Rough figures, taken from calculations and perturbed at random.

Here the work of adhesion W_adh for rigid separation for monolayer MoSSe (S side down) on ZrTe2 is given by approximate r²SCAN+rVV10 as about 0.33 J m⁻².
For La on Zr's site next to W on Hf's site in HfZrO4 (Pc, an ordered alloy) (remark: some electrons of La_Zr–W_Hf(-4) may be the host's own), we find the approximate HSE06 (3−/4−) charge transition level below the CBM to be 0.6 eV.
At the approximate r²SCAN level, the (3+/+) charge transition level above the VBM for oxygen at an interstitial site next to a silicon-on-nitrogen antisite defect (O_{i}–Si_{N}) in β-N4Si3 (P6_3/m, hexagonal) (remark: Si_N–O_i(+3) can rearrange into a lower defect; the host may rearrange around Si_N–O_i(+3); Si_N–O_i(+1) can rearrange into a lower defect; the host may rearrange around Si_N–O_i(+1); Si_N–O_i can rearrange into a lower defect) is 0.5 eV.
The approximate HSE06 prediction for the complex binding energy (positive if bound) for (Ga_{Mg}–N_{O})[+] formed from Ga_{Mg}[+] + N_{O}[0] of Ga on Mg's site next to N on O's site in MgO (Fm-3m) is 0.42 eV.
Checked the approximate r²SCAN migration barrier for 3D diffusion for Sb migration by the interstitial mechanism in TiO2 (I41/amd, anatase, charge +5) (remark: In r2SCAN a form with the displaced host atom further from the guest, or the host further rearranged, lies up to 0.4 eV below the lowest compact form) and got 2.44 eV.
